Estimated by a model fitted to DFT

{"formula": "film of ZrTe2(0001) on Nb5Te4(100)", "xc": "ML-predicted r2SCAN+rVV10", "work of separation [J/m²]": 0.2}
{"formula": "film of bcc W(100) on Fe2B(001)", "xc": "ML-predicted r2SCAN+rVV10", "work of separation [J/m²]": 5.6}